Estimated by a model fitted to DFT

| Compound | Space group | System | Functional | Remark | Result |
|---|---|---|---|---|---|
| zinc-blende InP | - | Ta on In's site next to interstitial Mn | ML-predicted HSE06 | shallow levels aren't counted | transition level for +3/+2 relative to the VBM 0.32 eV |
| SiC | P63mc | In migration by the vacancy mechanism, 4H, on C's site, paired with a vacancy of C, charge -2 | surrogate r2SCAN | - | migration barrier 4.54 eV |
| monoclinic HfO2 | P21/c | C on Hf's site next to Cu on Hf's site | ML-predicted HSE06 | - | E_B (neutral) 1.41 eV |
| wurtzite AlN | - | -1 state of vacancy-mediated Ga_N (V_N partner) | ML-r2SCAN | - | energy barrier for diffusion (excluding formation) 4.6 eV |
| Hf0.5Zr0.5O2 in hafnia's polar orthorhombic form, with Hf and Zr in alternate (001) planes | - | Ge_Zr-V_Hf complex | estimated HSE06 | - | complex binding energy for total charge -2 0.63 eV |
| Si2N2O | Cmc21 | hydrogen atom at an interstitial site beside lithium at a silicon site | estimated HSE06 | shallow levels aren't counted | -1/-2 level, VBM-referenced 2.26 eV |
| α-Al2O3 | - | substitutional Ga on the O site as a nearest neighbour of the Ge_Al substitutional defect | ML-HSE06 | - | energy lowering upon pairing, Ga_O(+5) + Ge_Al(+1) → Ga_O–Ge_Al(+6) -1.86 eV |
| cubic BAs | F-43m | first-neighbour pair formed by H at an interstitial site and the N_As substitutional defect | ML-HSE06 | - | fixed-charge binding energy (q = 0) 1.83 eV |
| rutile GeO2 | P42/mnm | N_O-K_i complex | ML-predicted HSE06 | - | neutral complex dissociation energy 2.14 eV |
| rock-salt MgO | - | Li occupying one Mg site in the first coordination shell of a single K interstitial | ML-estimated HSE06 | - | binding energy (positive if they attract) (Li_Mg(0) + K_i(+1) → Li_Mg–K_i(+1)) 0.58 eV |
| C | Fd-3m | Be_C substitutional defect in the first coordination shell of Se substituting for C | ML-predicted HSE06 | shallow levels aren't counted | ε(+1/0) measured down from the conduction band edge 4.44 eV |
| cubic Sc2O3 | Ia-3 | C on O's site next to K on Sc's site | surrogate HSE06 | shallow levels aren't counted | +2/0 level relative to the VBM 3.48 eV |